Surrogate-model predictions for known or invented materials:

Pr5Si2O8(SO3)3F (Pmc21), O vacancy, in the growth that favours it most / ML-r2SCAN with HSE06 band edges (remark: further charges may be stable) / defect formation energy at mid-gap 1.7 eV
As2Te3 (R-3m), interstitial Zr / an ML model of the study of a defect (r2SCAN+rVV10, against HSE06's band edges) (remark: further charges may be stable) / defect formation energy (DFE) with EF at the center of the band gap, under defect-favoring growth conditions 1.8 eV